Formula; Method; Mass density [g/cm^3]
a-Se0.56Ge0.34Sb0.1; an ML model of a learned potential; 4.67